Output of a DFT surrogate for known or invented materials (not simulated directly)

SmFeH₁₂C₁₀O₅ (space group Pnma) / ML-r²SCAN+U shifted to the HSE06 gap / direct optical absorption onset E_onset at 1 μm⁻¹ 2.99 eV
Ca₂SbInTe₅ (space group Cmc2₁) / ML-r²SCAN+rVV10 shifted to the HSE06 gap / direct optical absorption onset E_onset at 1 μm⁻¹ 1.52 eV
CaSr₂Se₃ (space group P3̄m1) / ML-r²SCAN+rVV10 shifted to the HSE06 gap / direct optical absorption onset E_onset at 1 μm⁻¹ 3.68 eV
N₂H₆Pt₂ (space group Fdd2) / ML-r²SCAN+rVV10 shifted to the HSE06 gap / direct optical absorption onset E_onset at 1 μm⁻¹ 1.91 eV